These calculated values have been blurred a little, so none is exact

* indium monophosphide, complex formed by nitrogen on the phosphorus site and magnesium on the indium site: approximate HSE06 E_bind for (Mg_In–N_P)[-1] from Mg_In[-1] + N_P[0] (positive means attraction) 0.62 eV
* alpha-Al2O3 in R-3c, Hf on Al's site next to Hf on Al's site: approximate HSE06 E_bind for (Hf_Al–Hf_Al)[-1] from Hf_Al[-1] + Hf_Al[0] (positive means attraction) 1.96 eV